Compound	Space group	Functional	Estimated E<sub>g</sub> [eV]
Y<sub>14</sub>MgZn<sub>10</sub>Au<sub>21</sub>	Cm	ML-r²SCAN	0.00
Ca2CoTaO6	#8	ML-r²SCAN	1.00